According to ML-r²SCAN+rVV10, K3TeCl (space group Pnma) has an average electron effective mass of 0.35 m_e.
According to ML-r²SCAN+U, monoclinic Cs₂Cr₇Fe₃Pb₃F₃₀ (space group P2/m, #10) has an average electron effective mass of 4.4 m_e.